Estimates for ideal, clean interfaces

Q: What does estimated r²SCAN+rVV10 give for C2/m TiO(001) on P6422 TaSi2(0001)?
A: The work per unit area to separate the interface into two free surfaces is 2.89 J/m2.

Q: What does estimated r²SCAN+rVV10 give for I4/mcm Cr5B3(001) on Pm-3m BaSnO3(110) (remark: this method failed a lab check: work of separation)?
A: The work per unit area to separate the interface into two free surfaces is 3.44 J/m2.

Task: estimate the estimated r²SCAN+rVV10 result for cubic YAg(110) on monoclinic Ni$_{3}$Sn$_{4}$(001).
Answer: work per unit area to separate the interface into two free surfaces 2.38 J/m2

Task: estimate the estimated r²SCAN+rVV10 result for orthorhombic Cu$_{3}$Al(100) on hexagonal chromium antimonide (10-10).
Answer: work per unit area to separate the interface into two free surfaces 1.72 J/m2

Q: What does estimated r²SCAN+rVV10 give for hexagonal titanium(10-11) on cubic palladium(111)?
A: The work per unit area to separate the interface into two free surfaces is 5.6 J/m2.

Task: estimate the estimated r²SCAN+rVV10 result for Fm-3m Co2FeAl(100) on Pm-3m TiTc(110).
Answer: work per unit area to separate the interface into two free surfaces 4.56 J/m2

Q: What does estimated r²SCAN+rVV10 give for cubic ZrIr$_{3}$(111) on titanium disilicide (010) [Fddd]?
A: The work per unit area to separate the interface into two free surfaces is 4.54 J/m2.

Task: estimate the estimated r²SCAN+rVV10 result for orthorhombic disilicon dinitride oxide (010) on trigonal Ho$_{2}$O$_{2}$Se(0001).
Answer: work per unit area to separate the interface into two free surfaces 2.2 J/m2

Q: What does estimated r²SCAN+rVV10 give for Fm-3m Ag(110) on P21/m Bi2In4S9(001) (remark: this method failed a lab check: work of separation)?
A: The work per unit area to separate the interface into two free surfaces is 1.05 J/m2.

Q: What does estimated r²SCAN+rVV10 give for hexagonal molybdenum disulfide (0001) on orthorhombic NdRhO$_{3}$(011)?
A: The work per unit area to separate the interface into two free surfaces is 0.72 J/m2.

Q: What does estimated r²SCAN+rVV10 give for cubic HfMo$_{2}$(111) on cubic YMg(111)?
A: The work per unit area to separate the interface into two free surfaces is 4.05 J/m2.

Q: What does estimated r²SCAN+rVV10 give for hexagonal zinc oxide (10-10) on 4H silicon carbide (0001)B?
A: The work per unit area to separate the interface into two free surfaces is 3.3 J/m2.

Task: estimate the estimated r²SCAN+rVV10 result for B-ended scandium diboride (0001) covered by ruthenium aluminide (110) (remark: this method has passed no lab check, and failed one on pairs that react).
Answer: reversible work per unit area to separate the interface into two free surfaces 5.12 J/m2

Q: What does estimated r²SCAN+rVV10 give for P63/mmc Pt2B(10-10) on Cmc21 Ge2ON2(100) (remark: this method failed a lab check: work of separation)?
A: The work per unit area to separate the interface into two free surfaces is 2.76 J/m2.

Task: estimate the estimated r²SCAN+rVV10 result for monoclinic gallium oxide (100) on tetragonal barium calcium tungstate (001).
Answer: work per unit area to separate the interface into two free surfaces 1.44 J/m2

Q: What does estimated r²SCAN+rVV10 give for cubic gallium antimonide (100) on rhombohedral rubidium iodate (11-20)?
A: The work per unit area to separate the interface into two free surfaces is 0.53 J/m2.

Task: estimate the estimated r²SCAN+rVV10 result for rhombohedral gallium oxide (01-12) on tetragonal calcium tungstate (001).
Answer: work per unit area to separate the interface into two free surfaces 1.63 J/m2

Task: estimate the estimated r²SCAN+rVV10 result for tetragonal actinium oxybromide (001) on trigonal platinum disulfide (0001).
Answer: work per unit area to separate the interface into two free surfaces 0.27 J/m2

Q: What does estimated r²SCAN+rVV10 give for Im-3m Nb(110) on P4mm BaTiO3(210) (remark: this method failed a lab check: work of separation)?
A: The work per unit area to separate the interface into two free surfaces is 2.29 J/m2.

Task: estimate the estimated r²SCAN+rVV10 result for Cmcm NbB(010) on P6/mmm LaZn5(11-21).
Answer: work per unit area to separate the interface into two free surfaces 3.27 J/m2

Task: estimate the estimated r²SCAN+rVV10 result for rhombohedral Mo$_{3}$Te$_{4}$(10-11) on rhombohedral tellurium trioxide (01-12) (remark: this method failed a lab check: work of separation).
Answer: work per unit area to separate the interface into two free surfaces 1.31 J/m2

Q: What does estimated r²SCAN+rVV10 give for hexagonal molybdenum mononitride (10-11) on cubic PrCd(110)?
A: The work per unit area to separate the interface into two free surfaces is 2.75 J/m2.

Task: estimate the estimated r²SCAN+rVV10 result for cubic aluminum(100) on cubic rubidium iodide (110) (remark: this method failed a lab check: work of separation).
Answer: work per unit area to separate the interface into two free surfaces 0.26 J/m2

Q: What does estimated r²SCAN+rVV10 give for hexagonal AlTi$_{4}$N$_{3}$(0001) on cubic TiW(110) [bcc (110)]?
A: The work per unit area to separate the interface into two free surfaces is 4.79 J/m2.

Q: What does estimated r²SCAN+rVV10 give for monoclinic niobium ditelluride (20-1) on hexagonal SrIn$_{2}$P$_{2}$(0001) (remark: this method failed a lab check: work of separation)?
A: The work per unit area to separate the interface into two free surfaces is 1.03 J/m2.

Task: estimate the estimated r²SCAN+rVV10 result for hexagonal Ti$_{2}$GaC(0001) on trigonal praseodymium oxysulfide (0001) (remark: this method failed a lab check: work of separation).
Answer: work per unit area to separate the interface into two free surfaces 2.19 J/m2

Task: estimate the estimated r²SCAN+rVV10 result for tetragonal Nb$_{5}$Te$_{4}$(100) on orthorhombic germanium selenide (001) (remark: this method failed a lab check: work of separation).
Answer: work per unit area to separate the interface into two free surfaces 0.29 J/m2

Task: estimate the estimated r²SCAN+rVV10 result for cubic tin telluride (111) on hexagonal beryllium oxide (10-10).
Answer: work per unit area to separate the interface into two free surfaces 0.31 J/m2

Q: What does estimated r²SCAN+rVV10 give for tetragonal pentamolybdenum trisilicide (100) on cubic iridium(111)?
A: The work per unit area to separate the interface into two free surfaces is 5.02 J/m2.

Task: estimate the estimated r²SCAN+rVV10 result for cubic YNi$_{2}$(100) on cubic potassium auride oxide (110) (remark: this method failed a lab check: work of separation).
Answer: work per unit area to separate the interface into two free surfaces 1.69 J/m2

Task: estimate the estimated r²SCAN+rVV10 result for Pm-3m Ni3Si(110) on Fm-3m Ba2MgWO6(110) (remark: this method failed a lab check: work of separation).
Answer: work per unit area to separate the interface into two free surfaces 1.59 J/m2

Task: estimate the estimated r²SCAN+rVV10 result for hexagonal NbAu$_{2}$(10-11) on cubic silver hexafluoroantimonate (110) (remark: this method failed a lab check: work of separation).
Answer: work per unit area to separate the interface into two free surfaces 1.39 J/m2